Surrogate-model predictions

P63/mmc MoSe2(0001) on R-3m RbTbSe2(0001)
functional: ML-predicted r2SCAN+rVV10
ideal work of separation (W_sep): 0.27 J m-2

cubic LaSe(100) grown on rutile RuO2(110)
functional: ML-predicted r2SCAN+rVV10
ideal work of separation (W_sep): 3.44 J m-2

fcc Pt(110) grown on rhombohedral RbTmS2(10-14)
functional: ML-predicted r2SCAN+rVV10
remark: this method failed a lab check: work of separation
ideal work of separation (W_sep): 1.73 J m-2

stannite Cu2CdSnTe4(001) grown on spinel ZnRh2O4(100)
functional: ML-predicted r2SCAN+rVV10
ideal work of separation (W_sep): 1.5 J m-2

Im-3m Ra(100) on R-3m Ti8C5(0001)
functional: ML-predicted r2SCAN+rVV10
ideal work of separation (W_sep): 1.43 J m-2

PtCoO2(11−20) with a TiN(001) overlayer
functional: ML-predicted r2SCAN+rVV10
remark: this method has passed no lab check, and failed one on pairs that react
separation work: 2.21 J m-2

V-terminated V3Si(111) with a Cd(0001) overlayer
functional: ML-predicted r2SCAN+rVV10
remark: this method has passed no lab check, and failed one on pairs that react
separation work: 2.38 J m-2

Pnma IrGe(001) on I4/mcm Ni2B(211)
functional: ML-predicted r2SCAN+rVV10
ideal work of separation (W_sep): 3.48 J m-2

I-42m NiSi3P4(102) on Pnma LaInO3(100)
functional: ML-predicted r2SCAN+rVV10
ideal work of separation (W_sep): 1.48 J m-2

trigonal NiTe2(0001) grown on monoclinic Gd3BiO3(20-1)
functional: ML-predicted r2SCAN+rVV10
remark: this method failed a lab check: work of separation
ideal work of separation (W_sep): 1.33 J m-2

tetragonal Zr2Ni(101) grown on orthorhombic Ru5Si3(010)
functional: ML-predicted r2SCAN+rVV10
ideal work of separation (W_sep): 4.59 J m-2

L12 NbRh3(100) grown on tetragonal InGaP2(001) [zincblende (100)]
functional: ML-predicted r2SCAN+rVV10
remark: this method failed a lab check: work of separation
ideal work of separation (W_sep): 3.91 J m-2